| formula | space group | system | method | remark | result |
|---|---|---|---|---|---|
| Ni2UTeO8 | P21 | - | ML-r2SCAN | - | ε(0) 13.1 |
| CsF (100) [Fm-3m]/SiO2 (10-11) [P3221], coincidence cell 4 | - | - | ML-r²SCAN+rVV10 | this method failed a lab check | interface separation energy 1.19 J m-2 |
| Ru4Sb3Te5 | R3, No. 146 | - | ML-r²SCAN+rVV10 | - | shear modulus G 79 GPa |
| film of Fe (110) on ZnO (11−20) | - | - | ML-r²SCAN+rVV10 | this method failed a lab check | work of interfacial separation per unit area 2.08 J m-2 |
| BaCeU2P2O11 | C2/c, No. 15 | - | ML-r2SCAN | - | bulk elastic modulus 99 GPa |
| Sr3Fe2O5Br2 | I4/mmm, No. 139 | (101) face, from the bulk band edges | ML-r²SCAN+U | - | ionization energy 5.07 eV |
| Zr12Al8CdNi3N4 | Fd-3m | - | ML-r2SCAN | - | predicted band gap Eg 0.00 eV |
| Mn2AlC | R-3m, No. 166 | - | ML-r2SCAN | - | bulk elastic modulus 144 GPa |
| Na0.5K0.5TaO3/CaHfO3 interface, (001) orientation, at the in-plane lattice constant of LSAT | - | - | an ML model of a dielectric-dependent hybrid + spin-orbit coupling | this method failed a lab check | CBO (CaHfO3 relative to K0.5Na0.5TaO3) 2.67 eV |
| BeTaBO5 | P4/nmm, No. 129 | oxygen antisite on the boron site | ML-HSE06 | further charges may be stable | (+1/0) thermodynamic transition level above the valence band edge 1.77 eV |
| V6WGe | I4/mmm, No. 139 | - | ML-r2SCAN | - | shear modulus G 76 GPa |
| CaMg2As2 (0001) [P-3m1]/HgF2 (111) [Fm-3m] | - | - | ML-r²SCAN+rVV10 | this method failed a lab check | interface separation energy 2.02 J m-2 |
| FeGa3 | P42/mnm, No. 136 | substitutional zinc impurity at the gallium site, growth conditions most conducive to defect formation | ML-r²SCAN with HSE06 band edges | further charges may be stable | defect formation enthalpy with the Fermi energy at midgap 0.41 eV |
| C12H12O3 | P-1, No. 2 | - | ML-r²SCAN+rVV10 | - | predicted band gap Eg 3.08 eV |
| film of Ni (111) on V-terminated VB2 (0001) | - | - | ML-r²SCAN+rVV10 | this method failed a lab check | work of interfacial separation per unit area 5.49 J m-2 |
| Ca2Sn2O5Br2 | Cm, No. 8 | - | ML-r²SCAN+rVV10 | - | predicted band gap Eg 2.59 eV |